{"compound": "Tm₃InSi₂O₆", "space_group": "Fdd2", "method": "ML-DFT-r2SCAN", "hole mass parallel to the c-axis [m₀]": 1.54}
{"compound": "Ra₂Fe₂GeO₇", "space_group": "Pm", "method": "ML-r2SCAN+U", "elastic tensor component C13 [GPa]": 49}
{"compound": "Ti₄Ge₂Se", "space_group": "Cmcm", "method": "ML-DFT-r2SCAN", "imaginary dielectric function ε2 (interband only) at 0.75 eV": 48.0}
{"compound": "Zr₂SbAs", "space_group": "R3m", "method": "ML-DFT-r2SCAN", "reflectivity at 550 nm [%]": 47.4}
{"compound": "K2Ce3Pb7Br22", "space_group": "R3", "method": "ML-r2SCAN+rVV10", "magnetization [T]": 0.016}
{"compound": "PtO₈H₁₂S₄", "space_group": "P1̄", "method": "ML-r2SCAN+rVV10", "universal anisotropic index": 2.45}
{"compound": "ZnHfTaN3", "space_group": "R3m", "system": "(0001) surface, from the bulk band edges", "method": "ML-DFT-r2SCAN", "CBM depth below vacuum [eV]": 3.62}
{"compound": "Zr₁₀GeSbAs₃", "space_group": "P3̄m1", "method": "ML-r2SCAN+rVV10", "reflectivity at 633 nm [%]": 55.6}
{"compound": "CdGaAsS", "space_group": "I212121", "method": "ML-r2SCAN and r2SCAN+rVV10", "electronic polarisability [Å³ per formula unit]": 15.8}
{"compound": "LiPbZnTaO6", "space_group": "R3", "method": "ML-r2SCAN+rVV10 shifted to the HSE06 gap", "birefringence (λ = 589 nm)": 0.084}
{"compound": "intermetallic MgHgAl", "space_group": "F4̄3m", "method": "ML-DFT-r2SCAN", "B/G": 3.03}
{"compound": "(H₃O)UVO₆", "space_group": "P2₁/c", "method": "ML-r2SCAN+rVV10", "density [g/cc]": 4.87}
{"compound": "intermetallic YZr₅", "space_group": "Amm2", "method": "ML-DFT-r2SCAN", "density of states at the Fermi energy including spin-orbit interaction [per eV per atom]": 0.72}
{"compound": "DyRhAu", "space_group": "Pnma", "method": "ML-DFT-r2SCAN", "universal anisotropic index": 0.76}
{"compound": "magnesium scandium gallium sulfide MgScGaS₄", "space_group": "P4₁22", "method": "ML-DFT-r2SCAN", "elastic tensor component C33 [GPa]": 113}
{"compound": "BaSr2Y12Au15", "space_group": "Pmmm", "system": "neutral Y vacancy, Y-rich", "method": "ML-DFT-r2SCAN", "change in total magnetization [μ_B]": 0.00}